Estimated by a model fitted to DFT

Task: estimate the ML-estimated r2SCAN result for diffusion of C-site Sn via C vacancies in 3C-SiC (-2 charge state).
Answer: migration barrier 5.33 eV